ML-r2SCAN gives Mn2FePd8 (C2/m) a ħω_p of 3.3 eV. ML-r2SCAN predicts that the (010) surface plane of VPd4Au (Pmmm) has a work function φ of 4.9 eV. ML-r2SCAN predicts that La3Rh3Ga (Cmcm) has a shear modulus of 15 GPa. ML-r2SCAN gives Be in Ti at 600 K an intergranular segregation free energy of -0.4 eV. ML-HSE06 predicts that K6MgTa4F28 (P-1) has a predicted E_g of 7.9 eV. ML-r2SCAN gives the amorphous HfO2–largely disordered AlCa interface, interfacial oxygen 2 nm⁻² (remark: a learned potential made the glass) a rigid work of separation of 3.0 J/m². ML-r2SCAN gives the (10-2) surface plane of Ba2P7S (P2_1/m) a valence band maximum below the vacuum level of 4.2 eV. ML-r2SCAN predicts that Mg dissolved in Mo at 900 K has an intergranular segregation free energy of -0.5 eV.